Predictions of a model fitted to DFT for real and hypothetical materials (not calculations)

With ML-DFT (r2SCAN), we obtain for TaIr<sub>9</sub>Mg<sub>2</sub> (P4/mmm) a ΔH<sub>f</sub> of -0.36 eV/atom.